amorphous Hf0.7Si0.23Y0.07Ox / ML-r2SCAN+rVV10 (remark: a learned potential made the glass) / density 7.52 g/cm³
amorphous In78Hf18Ga4 oxide / ML-r2SCAN+rVV10 (remark: a learned potential made the glass) / density 7.33 g/cm³
amorphous indium gallium zinc oxide (In0.55Ga0.25Zn0.2O1.4) / ML-r2SCAN+rVV10 (remark: a learned potential made the glass) / density 6.30 g/cm³
amorphous As–Sb–Se (4 at.% As, 16 at.% Sb and 80 at.% Se) / ML-r2SCAN+rVV10 (remark: a learned potential made the glass) / density 4.67 g/cm³
amorphous B42Al36Sb22 oxide / ML-r2SCAN+rVV10 (remark: a learned potential made the glass) / density 3.45 g/cm³
amorphous Al–Ag–Te (11 at.% Al, 7 at.% Ag and 82 at.% Te) / ML-r2SCAN+rVV10 (remark: a learned potential made the glass) / density 5.72 g/cm³
amorphous Bi-Y-Al-O-N (cation ratio Bi:Y:Al = 44:39:17, N/(N+O) = 0.5) / ML-r2SCAN+rVV10 (remark: a learned potential made the glass) / density 6.42 g/cm³
amorphous Hf-Al-O-N (cation ratio Hf:Al = 71:29, N/(N+O) = 0.27) / ML-r2SCAN+rVV10 (remark: a learned potential made the glass) / density 8.35 g/cm³